Machine-learning estimates for real and hypothetical materials (not calculations):

Crystal	Symmetry	Functional	Result
(001) NaPd2H2 surface	I4/mmm, No. 139	ML-DFT (r2SCAN)	F adsorption energy (r2SCAN) -1.22 eV
cubic perovskite KTaO3(100) on top of orthorhombic BiInO3(100)	-	ML-r2SCAN+rVV10 with HSE06 band edges	band offset VBM(KTaO3) − VBM(BiInO3) -0.70 eV